ML-r²SCAN+rVV10 with HSE06 band edges predicts that B1 MgO(100) covered by triclinic HfZrO4(001) [baddeleyite (001)] has a conduction band offset of HfZrO4 with respect to MgO of -1.71 eV.
ML-r²SCAN+rVV10 with HSE06 band edges predicts that orthorhombic Rh2S3(100) covered by hexagonal CaIn2P2(0001) has a conduction band offset of CaIn2P2 with respect to Rh2S3 of 0.46 eV.
ML-r²SCAN+rVV10 with HSE06 band edges gives tetragonal BaCu2O2(101) covered by SiO2(001) [P41212] a conduction band offset of SiO2 with respect to BaCu2O2 of 1.34 eV.
ML-r²SCAN+rVV10 with HSE06 band edges predicts that Pm-3m RbHgF3(110) on P-3m1 BaMg2P2(0001) has a conduction band offset of RbHgF3 with respect to BaMg2P2 of -1.25 eV.
ML-r²SCAN+rVV10 with HSE06 band edges predicts that rhombohedral KLaS2(0001) covered by cubic SrO(100) has a conduction band offset of SrO with respect to KLaS2 of 0.68 eV.
ML-r²SCAN+rVV10 with HSE06 band edges predicts that zircon-type HfSiO4(110) covered by cubic CuI(100), lattice match 2 has a conduction band offset of CuI with respect to HfSiO4 of -0.16 eV.
ML-r²SCAN+rVV10 with HSE06 band edges predicts that cubic AlP(110) covered by tetragonal BaTe2(101) has a conduction band offset of BaTe2 with respect to AlP of -0.11 eV.
ML-r²SCAN+rVV10 with HSE06 band edges gives zircon-type CaCrO4(100) covered by rhombohedral SrZrN2(10-14) a conduction band offset of SrZrN2 with respect to CaCrO4 of 0.58 eV.
ML-r²SCAN+rVV10 with HSE06 band edges predicts that R-3m KTbS2(0001) on I4/mmm Bi2O2Se(101) (remark: 4f levels left out) has a conduction band offset of KTbS2 with respect to Bi2O2Se of 2.38 eV.
ML-r²SCAN+rVV10 with HSE06 band edges gives TiO2(110) [P42/mnm] covered by orthorhombic Sc2Te3(001) a conduction band offset of Sc2Te3 with respect to TiO2 of 0.21 eV.
ML-r²SCAN+rVV10 with HSE06 band edges gives rhombohedral RbHoSe2(0001) covered by cubic InP(110), lattice match 2 (remark: 4f levels left out) a conduction band offset of InP with respect to RbHoSe2 of -2.68 eV.
ML-r²SCAN+rVV10 with HSE06 band edges predicts that orthorhombic ZnAs(100) covered by orthorhombic Ge2ON2(110) has a conduction band offset of Ge2ON2 with respect to ZnAs of 0.73 eV.
ML-r²SCAN+rVV10 with HSE06 band edges gives P4/mbm KAlF4(001) on F-43m GaP(100) a conduction band offset of KAlF4 with respect to GaP of 3.05 eV.
ML-r²SCAN+rVV10 with HSE06 band edges predicts that Pm-3m SrTiO3(100) on Cmcm Sr2Ta2Se7(010) has a conduction band offset of SrTiO3 with respect to Sr2Ta2Se7 of 1.20 eV.
ML-r²SCAN+rVV10 with HSE06 band edges gives rhombohedral Ge4As2Te7(0001) covered by half-Heusler ZrCoBi(100) a conduction band offset of ZrCoBi with respect to Ge4As2Te7 of 0.45 eV.
ML-r²SCAN+rVV10 with HSE06 band edges gives orthorhombic CsO(011) covered by orthorhombic SnS(100) a conduction band offset of SnS with respect to CsO of -2.62 eV.